Machine-learning estimates, not calculations

ML-predicted r2SCAN+rVV10 run on Cr(110) deposited on MoB(110) (α-MoB type) (remark: this method has passed no lab check, and failed one on pairs that react) finished: work of separation W_sep = 3.9 J m-2
ML-predicted r2SCAN+rVV10 run on TmIn3(110) (Pm-3m)/ZnF2(100) (P4_2/mnm) (remark: this method failed a lab check: work of separation) finished: work of separation W_sep = 1.6 J m-2